According to ML-r2SCAN+rVV10, AgAlGeTe4 (space group I-4) has an effective mass (holes) of 0.5 m_0.
At the ML-r2SCAN with HSE06's shift level, amorphous Ti$_{0.67}$Ta$_{0.2}$P$_{0.13}$O$_{2.165}$ (remark: a learned potential made the glass; this method failed a lab check) shows a predicted E$_{Tauc}$ of 4.2 eV.
At the ML-r2SCAN level, Ba$_{7}$Sr$_{8}$Ca$_{2}$Cu$_{2}$Si$_{2}$ (space group P$\bar{3}$m1) shows a shear elastic modulus of 8 GPa.
At the ML-r2SCAN level, amorphous La50Ti38Nb12 oxide (remark: a learned potential made the glass) shows a static relative permittivity of 24.